# Machine-learning estimates (not simulated directly)

As₂Ba₂Ca₃Ga₂ [Pca2₁] | ML-r2SCAN | ΔEf: -0.96 eV atom⁻¹
AgAl₃As₂Se₂ [P4̄m2], Sr replacing Ag | ML-HSE06 (remark: further charges may be stable) | E(+1/0) - E_VBM: 2.06 eV
As₂SeTe₂ [R3̄m], (112̄3) surface | ML-r2SCAN+rVV10 | ionization energy: 5.05 eV
BCuIr [Fdd2], (1 0 0) surface | ML-r2SCAN | work function φ: 5.10 eV